Surrogate-model predictions (not first-principles results).

[ML-r²SCAN+U] Cu₃Ge₂Nb₂O₁₂ (space group P1̄): bulk elastic modulus = 155 GPa